C8H24FeGe4O2S10 (I-4); ML-r2SCAN+rVV10; shear modulus 8.3 GPa
ordered CdSiAs1.5P0.5 (Cm); ML-DFT (r2SCAN); mean κ_lat at 300 K with no phonon–isotope scattering (r2SCAN phonon BTE) 8.0 W/(m K)
GeSn6 (C2/c); ML-DFT (r2SCAN) (remark: without LO-TO splitting); highest-frequency Γ mode without LO–TO splitting 209 cm⁻¹
titanium trisulfide (P21/m), F at the S position (FS), defect formation energy minimized over growth conditions; ML-r2SCAN+rVV10 with HSE06 band edges (remark: further charges may be stable); defect formation energy E^f for a mid-gap Fermi level 0.92 eV
hexagonal MoP(0001)/monoclinic Ag2SiS3(001) stack; ML-r2SCAN+rVV10 (remark: this method failed a lab check); work of separation per unit area 2.17 J/m²
Ga0.25In0.75As/CdS heterostructure on a (001) InP substrate; ML-HSE06 + spin-orbit coupling (remark: this method failed a lab check); conduction-band offset (CdS minus In0.75Ga0.25As) 0.21 eV
amorphous Ga15Si45As6S34; ML-r2SCAN+D3 (remark: a learned potential made the glass); estimated bandgap energy with band tails omitted 1.76 eV
Sb2Te3 monolayer contacted by Rh(110); ML-r2SCAN+rVV10; energy per unit area to separate the interface into unrelaxed slabs 3.36 J/m²